| Formula | Symmetry | Theory | Modulus of hydrostatic compression [GPa] |
|---|---|---|---|
| tetragonal Sr₂BiSbSe₆ | I4/m, tetragonal | ML-r2SCAN+U | 48 |
| orthorhombic LaRh₂Ge | Cmcm, orthorhombic | ML-r2SCAN meta-GGA | 128 |
| tetragonal La₂Pt₇GaP₃ | I4̄m2, tetragonal | ML-r2SCAN meta-GGA | 171 |
| tetragonal HgGa₄P₄S | I4̄2m, tetragonal | ML-r2SCAN meta-GGA | 79 |
| monoclinic LaScBe₃InOs | P2₁, monoclinic | ML-r2SCAN meta-GGA | 84 |
| rhombohedral ZnScO | R3̄m, rhombohedral | ML-r2SCAN meta-GGA | 90 |
| NiIrZn | P21/m | ML-r2SCAN meta-GGA | 218 |
| cubic Tm₂Se₂O₇ | Fd3̄m, cubic | ML-r2SCAN+U | 161 |
| Ba8Ca4Sb2P6N | I4mm | ML-r2SCAN+rVV10 | 40 |
| trigonal MnAl₃Rh₄Au₄ | P3m1, trigonal | ML-r2SCAN meta-GGA | 176 |
| rhombohedral La₃Ag₂Al₇ | R3̄, rhombohedral | ML-r2SCAN meta-GGA | 75 |
| hexagonal TaVN₂ | P6₃/mmc, hexagonal | ML-r2SCAN meta-GGA | 290 |